Machine-learning estimates, not calculations

ML-predicted r2SCAN run on cuprite Cu2O [Pn-3m], Sb hopping between interstitial positions, +3 charge state finished: migration barrier = 0.94 eV
ML-estimated r2SCAN run on WC-type TaN [P-6m2], Ta-vacancy-assisted migration of Ta-site Sb finished: migration barrier = 3.51 eV
estimated r2SCAN run on bixbyite Sc2O3 [Ia-3], Co hopping between interstitial positions, +2 charge state finished: migration barrier = 1.43 eV
ML-predicted HSE06 run on ZnO [P63mc], Pd migration by the interstitial mechanism, wurtzite, charge +2 finished: migration barrier = 1.04 eV
ML-estimated r2SCAN run on hexagonal La2O3 [P-3m1], Be hopping between interstitial positions, neutral finished: migration barrier = 1.13 eV
estimated HSE06 run on anatase TiO2 [I4_1/amd], Ni hopping between interstitial positions, +3 charge state finished: migration barrier = 0.85 eV
ML-estimated r2SCAN run on zircon-type HfSiO4 [I4_1/amd], Te hopping between interstitial positions, +6 charge state finished: migration barrier = 2.24 eV
ML-predicted r2SCAN run on zinc-blende CdTe [F-43m], Mn hopping between interstitial positions, +1 charge state finished: migration barrier = 0.45 eV
ML-predicted r2SCAN run on zinc-blende BAs [F-43m], Nb hopping between interstitial positions, +2 charge state finished: migration barrier = 2.99 eV
ML-predicted r2SCAN run on 3C-SiC [F-43m], Mo hopping between interstitial positions, +2 charge state finished: migration barrier = 2.38 eV
estimated HSE06 run on θ-Al2O3 [C2/m], Co hopping between interstitial positions, +3 charge state finished: migration barrier = 1.37 eV
ML-predicted HSE06 run on ZrO2 [P21/c], Cl migration by the vacancy mechanism, monoclinic, on O's site, paired with a vacancy of O, charge -1 finished: migration barrier = 3.12 eV